Estimates, from a fitted model

For each compound: ML-estimated thermal conductivity k [W/m·K]; ML-estimated Knoop hardness [GPa]; ML-estimated average atomic volume [Å³]
SnBI7: 0.74 0.86 41.7
Bi₂NdFO₄: 1.47 3.71 15.68
Ti₀.₉₄Ni₀.₀₆C₀.₉₇: 32.1 32.3 10.34
CeSbSe2S: 0.61 1.53 26.2
CaGe₂H₆O₈: 2.01 3.06 10.06
TiCu₃S₄: 4.45 3.08 19.28
Cd₀.₅₄Mn₀.₄₆Te: 1.72 0.91 32.2
TlLi₉S₅: 2.40 2.04 16.96